Estimated by a model fitted to DFT

At the surrogate r²SCAN+rVV10 level, a Cr(110) coating on CuAl2-type Ni$_{2}$B(101) (remark: this method has passed no lab check, and failed one on pairs that react) shows an ideal work of separation (W$_{sep}$) of 4.6 J/m².

According to surrogate r²SCAN+rVV10, an OsP$_{2}$(101)/SnF$_{3}$(100) stack has a separation work of 0.7 J/m².

According to surrogate r²SCAN+rVV10, a Hf$_{3}$Si$_{2}$(100)/Nb$_{2}$B$_{3}$(010) stack has a separation work of 4.2 J/m².

At the surrogate r²SCAN+rVV10 level, Pb(001) on Ru-ended RuSi(111) (caesium chloride structure) (remark: this method has passed no lab check, and failed one on pairs that react) shows an ideal work of separation (W$_{sep}$) of 2 J/m².

According to surrogate r²SCAN+rVV10, a BaPd(111)/GeAsSe(001) stack (remark: this method failed a lab check: work of separation) has a separation work of 0.9 J/m².

At the surrogate r²SCAN+rVV10 level, a TaSi$_{2}$(0001)/V(111) stack shows a separation work of 4.8 J/m².

At the surrogate r²SCAN+rVV10 level, P63/mmc Re(10-11) on Cmcm NbB(001) shows a separation work of 5.7 J/m².

According to surrogate r²SCAN+rVV10, a Ce(001) coating on rhombohedral oxyfluoride-type YOF(0001) (remark: this method failed a lab check: a work of adhesion's change between two substrates) has an ideal work of separation (W$_{sep}$) of 0.8 J/m².

At the surrogate r²SCAN+rVV10 level, a MnPt(110)/MoN(10$\bar{1}$1) stack shows a separation work of 3.1 J/m².

At the surrogate r²SCAN+rVV10 level, a Pr(0001)/AlTi$_{4}$N$_{3}$(0001) stack shows a separation work of 2.8 J/m².

According to surrogate r²SCAN+rVV10, F-43m LiZnN(100) on P-421m BaS3(001) has a separation work of 1 J/m².

At the surrogate r²SCAN+rVV10 level, Fd-3m MgCu2(100) on Pnma Sr2Si(100) (remark: this method failed a lab check: work of separation) shows a separation work of 1.8 J/m².